ML-HSE06 + spin-orbit coupling predicts that the SiGe (96.875% Ge)–SiGe (71.875% Ge) heterointerface (substrate: Si0.375Ge0.625(001)) has a predicted energy gap of the second layer of 0.9 eV.
ML-r²SCAN predicts that TiCu3Zn [P4/mmm] has a vibrational free energy at 1000 K of -393 meV atom⁻¹.
ML-r²SCAN gives Ni3S3Ge2 [Pmmm, no. 47] a product of resistivity and mean free path of 26 ×10⁻¹⁶ Ω m².
ML-r²SCAN gives GaCo3La3 [Cmcm, no. 63] an interband ε2 at 1.25 eV of 36.